- amorphous Al0.39B0.25Ca0.25Ga0.11O1.38: ML-r2SCAN+rVV10 (remark: a learned potential made the glass) material density 3.0 g/cm3
- Al2ZnS3Se (space group P1): ML-r2SCAN and r2SCAN+rVV10 total (electronic + ionic) dielectric constant 8
- ZnCdSe (Zn fraction 0.375)–InGaSb (In fraction 0.125) heterointerface (substrate: InAs(001)): ML-HSE06 + spin-orbit coupling (remark: this method failed a lab check) valence band offset of Zn0.375Cd0.625Se with respect to In0.125Ga0.875Sb -1.4 eV
- (111)-oriented Fe2Cr surface (space group Fmmm): ML-r2SCAN meta-GGA energy of adsorption of OH (r²SCAN meta-GGA) -1.4 eV
- Hg0.1875Zn0.3125Cd0.5S–GaP heterointerface (substrate: In0.0625Ga0.9375P(001)): ML-HSE06 + spin-orbit coupling (remark: this method failed a lab check) valence band offset of Hg0.1875Zn0.3125Cd0.5S with respect to GaP -0.6 eV
- Zn6RhHf2 (space group Cmmm): ML-r2SCAN meta-GGA Drude plasma frequency 4.1 eV
- Si-Mg-O glass (cation ratio Si:Mg = 90:10): ML-r2SCAN meta-GGA (remark: a learned potential made the glass) form. energy -2.9 eV atom⁻¹
- Rh2NiTa (space group P4/mmm): ML-r2SCAN meta-GGA predicted VBM–CBM gap 0.0 eV